Estimated by a model fitted to DFT

When W on the Al sublattice with the Cu_i defect as its nearest neighbour in α-Al2O3 is calculated with ML-estimated HSE06 (remark: shallow levels aren't counted), the +1/0 level, VBM-referenced is 5.76 eV.
We ran surrogate HSE06 on La occupying one C site and N on the C sublattice on neighbouring sites in 4H-SiC (remark: shallow levels aren't counted) and found that its thermodynamic +4/+3 level above the valence band is 0.02 eV.
We ran ML-HSE06 on S on O's site next to interstitial vanadium (V, which isn't a vacancy) in Si2N2O (Cmc21) (remark: shallow levels aren't counted) and found that its transition level ε(0/-1) measured from the VBM is 5.2 eV.
When Ti substituting for B next to W in place of one B atom in bulk hexagonal BN is calculated with surrogate HSE06 (remark: shallow levels aren't counted), the transition level above valence band (0/-1) is 4.53 eV.